Machine-learning estimates, not calculations

Q: What does surrogate hybrid DFT (HSE06) give for the complex formed by a substitutional Sn impurity at the Zr site and a substitutional Hf impurity at the Si site in ZrSiO₄ (space group I4₁/amd)?
A: The binding energy (positive if they attract) (between neutral defects) is 0.18 eV.

Task: estimate the surrogate hybrid DFT (HSE06) result for the complex formed by a substitutional Zn impurity at the Al site and a substitutional As impurity at the N site in aluminum nitride (AlN).
Answer: binding energy (positive if they attract) (As_N(+2) + Zn_Al(0) → As_N–Zn_Al(+2)) 2.26 eV

Q: What does ML-predicted hybrid DFT (HSE06) give for the complex formed by a substitutional Cu impurity at the In site and a substitutional Al impurity at the In site in bixbyite In₂O₃?
A: The binding energy (positive if they attract) (Al_In(0) + Cu_In(-2) → Al_In–Cu_In(-2)) is -0.01 eV.

Q: What does ML-predicted hybrid DFT (HSE06) give for the complex formed by the Na interstitial and a substitutional Ca impurity at the Al site in corundum (Al₂O₃) (remark: shallow levels aren't counted)?
A: The transition level above valence band (+2/+1) is 0.37 eV.

Task: estimate the ML-hybrid DFT (HSE06) result for Re interstitial migration in zinc selenide (ZnSe) (1+ charge state).
Answer: migration barrier 1.15 eV

Q: What does ML-hybrid DFT (HSE06) give for the complex formed by a substitutional Si impurity at the O site and a substitutional Mg impurity at the Zr site in hafnium zirconium oxide (HfZrO₄) (space group Pc) (compositionally ordered alloy)?
A: The binding energy (positive if they attract) (Mg_Zr(-2) + Si_O(+2) → Mg_Zr–Si_O(0)) is 1.81 eV.

Q: What does surrogate hybrid DFT (HSE06) give for the complex formed by a substitutional Mo impurity at the Hf site and a substitutional Mg impurity at the Hf site in ferroelectric orthorhombic HfO₂ (remark: shallow levels aren't counted)?
A: The transition level below conduction band (-1/-2) is 2.44 eV.

Task: estimate the estimated hybrid DFT (HSE06) result for the complex formed by a substitutional W impurity at the La site and a substitutional Mg impurity at the La site in A-type La₂O₃ (remark: shallow levels aren't counted).
Answer: transition level above valence band (+3/+2) 0.43 eV

Q: What does ML-predicted hybrid DFT (HSE06) give for the complex formed by a substitutional Be atom and a substitutional Be atom in C (space group Fd-3m) (remark: shallow levels aren't counted)?
A: The transition level above valence band (-2/-3) is 4.95 eV.

Task: estimate the surrogate hybrid DFT (HSE06) result for C on P's site next to N on P's site in zinc-blende GaP (space group F-43m).
Answer: binding energy (positive if they attract) (C_P(-1) + N_P(0) → C_P–N_P(-1)) -0.04 eV

Q: What does ML-hybrid DFT (HSE06) give for the complex formed by a substitutional Zn impurity at the Si site and a substitutional Ge impurity at the Si site in zincblende SiC?
A: The binding energy (positive if they attract) (Ge_Si(0) + Zn_Si(0) → Ge_Si–Zn_Si(0)) is -0.08 eV.

Q: What does ML-estimated hybrid DFT (HSE06) give for the complex formed by a Ge vacancy and a substitutional Cl impurity at the O site in quartz-type GeO₂?
A: The binding energy (positive if they attract) (Cl_O(+1) + v_Ge(-2) → Cl_O–v_Ge(-1)) is 4.31 eV.

Task: estimate the surrogate hybrid DFT (HSE06) result for Ru interstitial migration in wurtzite BeO (space group P6₃mc) (2+ charge state).
Answer: migration barrier 2.22 eV

Q: What does ML-predicted hybrid DFT (HSE06) give for Ge on Mo's site next to La on Mo's site in 2H-MoS2 (space group P63/mmc)?
A: The binding energy (positive if they attract) (Ge_Mo(0) + La_Mo(-1) → Ge_Mo–La_Mo(-1)) is 0.69 eV.

Q: What does estimated hybrid DFT (HSE06) give for the complex formed by a Zn vacancy and a substitutional Nb impurity at the Zn site in zinc oxide (ZnO)?
A: The binding energy (positive if they attract) (Fermi level at the valence band's top) is 1.15 eV.

Task: estimate the ML-hybrid DFT (HSE06) result for the complex formed by a substitutional Ge impurity at the Cd site and a substitutional Br impurity at the Te site in cadmium telluride (CdTe).
Answer: binding energy (positive if they attract) (Fermi level at mid-gap) 0.3 eV

Task: estimate the estimated hybrid DFT (HSE06) result for the complex formed by the Co interstitial and a N vacancy in c-BN.
Answer: binding energy (positive if they attract) (v_N(0) + Co_i(+1) → v_N–Co_i(+1)) 3.3 eV

Q: What does ML-hybrid DFT (HSE06) give for interstitial C next to interstitial O in monoclinic ZrO2 (space group P21/c) (remark: shallow levels aren't counted)?
A: The transition level above valence band (-1/-2) is 3.58 eV.

Q: What does surrogate hybrid DFT (HSE06) give for the complex formed by a substitutional Te impurity at the O site and a substitutional Sn impurity at the Ce site in fluorite CeO₂?
A: The binding energy (positive if they attract) (Sn_Ce(-1) + Te_O(0) → Sn_Ce–Te_O(-1)) is 0.97 eV.

Q: What does ML-predicted hybrid DFT (HSE06) give for the complex formed by a Hf vacancy and a substitutional Mg impurity at the Hf site in hafnon (HfSiO₄)?
A: The binding energy (positive if they attract) (Mg_Hf(-2) + v_Hf(-2) → Mg_Hf–v_Hf(-4)) is -0.73 eV.

Task: estimate the ML-predicted hybrid DFT (HSE06) result for the complex formed by a substitutional La impurity at the Si site and a substitutional Be impurity at the Si site in beta-Si₃N₄.
Answer: binding energy (positive if they attract) (Be_Si(0) + La_Si(+1) → Be_Si–La_Si(+1)) 2.25 eV

Task: estimate the ML-hybrid DFT (HSE06) result for the complex formed by a Si vacancy and a substitutional Sn impurity at the Ge site in zincblende SiGe (compositionally ordered alloy) (remark: shallow levels aren't counted).
Answer: transition level above valence band (0/-1) 0.44 eV

Task: estimate the surrogate DFT (r2SCAN) result for vacancy-mediated vanadium diffusion on the Zr sublattice in rocksalt ZrN (space group Fm-3m).
Answer: migration barrier 3.84 eV

Q: What does ML-hybrid DFT (HSE06) give for O on N's site next to interstitial Fe in wurtzite GaN (space group P63mc) (remark: shallow levels aren't counted)?
A: The transition level above valence band (+2/+1) is 1.93 eV.